## glassy Si30.8La7.7O38.1N23.4
ML-r²SCAN+rVV10 results
remark: a learned potential made the glass
Young's modulus: 113 GPa

## Sr2CuCd (Fm-3m)
ML-r²SCAN results
shear modulus: 14.6 GPa

## HfPd (P4/nmm)
ML-GGA-PBEsol results
resistivity at 300 K: 16.2 μΩ cm

## NbZn3/3C-SiC(001)
ML-r²SCAN with HSE06 band edges results
remark: this method failed a lab check
electron barrier: 0.47 eV